Machine-learning estimates:

Crystal, Space group, System, Theory, Remark, Result
Cu3In3O8, P21/c, -, ML-r2SCAN0, without LO-TO splitting, highest phonon wavenumber at q = 0 (without LO–TO splitting) 687 cm⁻¹
HfPd5Zn4, P4/mmm, -, ML-DFT (r2SCAN), -, ΔHf -0.60 eV per atom
Al0.625Ga0.375As0.8125P0.1875/In0.5Al0.0625Ga0.4375As0.1875P0.8125 on GaAs(001), -, -, ML-HSE06 with spin–orbit coupling, this method failed a lab check, hole barrier from the first layer into the second layer -0.04 eV
ZnSi2Bi2, P1, -, ML-r2SCAN+rVV10, -, ΔHf 0.13 eV per atom
Co on InGaAs2(001), -, -, ML-r2SCAN with HSE06 band edges, this method failed a lab check, Schottky barrier height for electrons 0.02 eV
amorphous Fe66P34 (at.%), -, -, ML-DFT (r2SCAN), a learned potential made the glass; the modulus is about 15% above a fully relaxed glass's, E 156 GPa
Ti2FeIn2, I4/mmm, -, ML-DFT (r2SCAN), -, estimated energy band gap 0.00 eV
Mn2ZrO6, P42/mnm, "neutral O vacancy, O-rich", ML-r2SCAN+U, -, E_f 2.62 eV
SnTiO4, Cmmm, F-for-O substitution (F_O), ML-hybrid DFT (HSE06), further charges may be stable, transition level ε(0/+) measured from the VBM 3.16 eV
Pt3Si/O-terminated diamond(001) interface, -, -, ML-DFT (r2SCAN), -, energy per unit interface area -0.98 J/m^2
"amorphous SiO2–Al2O3–Y2O3 (66.7 mol% SiO2, 26.7 mol% Al2O3, 6.7 mol% Y2O3)", -, -, ML-hybrid DFT (HSE06), a learned potential made the glass, estimated E_gap (incl. tail states) 5.72 eV
YMgF5, C2/c, (11-1) slab, ML-DFT (r2SCAN), -, ionization energy 9.14 eV
In0.875Ga0.125As/In0.25Al0.6875Ga0.0625P on GaAs(001), -, -, ML-HSE06 with spin–orbit coupling, this method failed a lab check, hole barrier from the first layer into the second layer 1.06 eV
Na(110) deposited on SiO2(001) (α-cristobalite type), -, -, ML-r2SCAN+rVV10 with HSE06 band edges, -, Schottky barrier height for electrons 2.27 eV
Sr2MgH4F2, Pmn21, -, ML-DFT (r2SCAN), -, effective mass of a hole (m*h) 1.01 m₀
interface of KTaO3 with La0.5Bi0.5Al0.25Lu0.75O3 on a (001) Ba0.5Pb0.5TiO3 substrate, -, -, an ML model of a dielectric-dependent hybrid with spin–orbit coupling, this method failed a lab check, electron barrier from the first layer into the second layer 1.19 eV
BaMn2O4, P21/m, -, ML-hybrid DFT (HSE06), -, estimated energy band gap 3.11 eV
Mn3Pd7, C2/m, -, ML-DFT (PBEsol), -, intrinsic resistivity at 300 K 19.6 μΩ·cm
Li2Rh3Cu2, Ibam, -, ML-DFT (r2SCAN), -, estimated energy band gap 0.00 eV
a-SiO2/a-HfO2 (oxide layer: 75% Ta + 25% La), -, -, ML-DFT (r2SCAN), a learned potential made the glass; this method failed a lab check; the HfO2 is largely crystalline, Vt shift -0.264 V
a-B0.8Sn0.2O1.6 on 4H-SiC, -, -, ML-r2SCAN with hybrid band edges, a learned potential made the glass; this method failed a lab check, conduction-band offset ΔEc (barrier for electrons) 1.04 eV
Fm-3m NdS(100) on P-3m1 Pd3P2S8(0001), -, -, ML-r2SCAN+rVV10, this method failed a lab check, work of separation W_sep 1.05 J/m^2
Cs2HgGeSeS3, Cm, (010) slab, an ML model of the study of adsorption in HSE06+D4 (starting from r2SCAN's structures), -, ΔE_ads(CO) at the HSE06-D4 level -0.26 eV
Pt(111) deposited on MgB-terminated aluminium diboride-type MgB2(10−14), -, -, ML-r2SCAN+rVV10, this method failed a lab check, work of separation W_sep 3.88 J/m^2